# Properties predicted by machine learning for possibly hypothetical materials

At the ML-r2SCAN+rVV10 level, trigonal Zr5Te6(10-11) on an orthorhombic SiSe2(010) substrate (remark: this method failed a lab check) shows a separation work of 0.25 J/m².
At the ML-DFT (r2SCAN) level, Ag2FeSiSe4 (Pmn21) (at 300 K) shows an isotopically pure lattice thermal conductivity of 0.76 W/m-K.
According to ML-hybrid DFT (HSE06), amorphous As40Ga12S48 (remark: a learned potential made the glass) has a predicted energy gap excluding band tails of 2.17 eV.
According to ML-DFT (r2SCAN), magnesium hydrogen selenite (Mg(HSeO3)2) (#14) has a high-frequency dielectric constant ε_∞ (r2SCAN) of 2.88.
According to an ML model of a dielectric-dependent hybrid+SOC, Ba0.5Sr0.5TiO3/CaHf0.25Ti0.75O3 on NaTaO3(001) (remark: this method failed a lab check) has a CBO (CaHf0.25Ti0.75O3 − Ba0.5Sr0.5TiO3) of 0.34 eV.
According to ML-r2SCAN with HSE06's shift, amorphous In25.4Al7.9Ti4Zn2.4O60.3 (remark: a learned potential made the glass; this method failed a lab check) has a predicted band gap energy by the Tauc method of 2.90 eV.
According to ML-DFT (r2SCAN), Ti6Na2O11 (#12) has a predicted E_g of 0.00 eV.
According to ML-DD-RSH-CAM, Te vacancy in SrTe2 (I4/mcm) (remark: further charges may be stable) has a transition level ε(-1/0) measured from the VBM of 1.00 eV.
At the ML-DFT (r2SCAN) level, the (109) surface plane of Ir3MnTi4 (#139) shows a γ_surf of 2.15 J/m².
At the ML-DFT (r2SCAN) level, the (20-1) surface plane of Zr3As (#15) shows an electron work function of 3.53 eV.
At the ML-DFT (r2SCAN) level, a neutral vacancy on the magnesium sublattice in ZnGa6Mg8 (#23) (under magnesium-rich conditions) shows a defect formation energy of 0.46 eV.
At the ML-DFT (r2SCAN) level, the (010) surface plane of zinc selenate (ZnSeO4) (#14) shows a γ_surf of 0.42 J/m².